Surrogate-model predictions

| crystal | symmetry | system | functional | result |
|---|---|---|---|---|
| β-Ga2O3 | - | Ag on Ga's site next to C on O's site | ML-predicted HSE06 | binding energy of the complex formed via Ag_Ga(-2) + C_O(+4) → Ag_Ga–C_O(+2) 3.88 eV |
| monoclinic HfO2 | - | Lu-on-Hf substitution next to B occupying one Hf site | surrogate HSE06 | binding energy at E_F = mid-gap 0.16 eV |
| 4H-SiC | - | interstitial Ni next to interstitial O | estimated HSE06 | binding energy for E_F pinned at the valence band's top 0.73 eV |
| α-Al2O3 | - | nitrogen atom occupying an oxygen site next to tin substituting for aluminum | ML-estimated HSE06 | binding energy for all-neutral constituents 4.26 eV |
| wurtzite GaN | P63mc | interstitial copper beside iodine on the nitrogen site | surrogate HSE06 | pair binding energy (I_N(+2) + Cu_i(+1) → I_N–Cu_i(+3)) -0.63 eV |